| Crystal | Space group | Theory | Result |
|---|---|---|---|
| ordered Sn0.25Ge0.25Si0.5 | I-42d, #122 | ML-DFT-r2SCAN | largest longitudinal piezoelectric stress constant 0.01 C/m² |
| B4Bi2O | Pmmn | ML-r²SCAN+rVV10 | mass per unit volume 7.43 g/cm^3 |
| K2CuB2AsSe9 | C2/c, #15 | ML-r²SCAN+rVV10 and r²SCAN | maximum polar LO phonon wavenumber 652 cm-1 |
| Yb3Rh3Ga8 | Immm, #71 | ML-DFT-r2SCAN | ρλ product along the least favorable axis 25.9 ×10⁻¹⁶ Ω m² |
| Pr2GeAs | Cmcm, #63 | ML-DFT-r2SCAN | vib. free energy (600 K) -196 meV per atom |
| Ca3EuBr2Cl6 | P-6, #174 | ML-r²SCAN+rVV10 | Debye temperature from the first moment of the phonon density of states 277 K |
| ZrSc7PdRh7O24 | P-1, #2 | ML-DFT-r2SCAN | maximum phonon frequency 712 cm-1 |
| Y5GeSe5 | C2/m, #12 | ML-DFT-r2SCAN | ratio of absorption cross-section to particle volume for a small sphere suspended in water at wavelengths of 700 to 1350 nm 7.58 μm²/μm³ |